Surrogate-model predictions

estimated HSE06 gives the nearest-neighbour configuration of a single W atom replacing Hf and W at a site normally held by Hf in m-HfO2 (remark: shallow levels aren't counted) a transition level for 0/-1 relative to the VBM of 4.79 eV.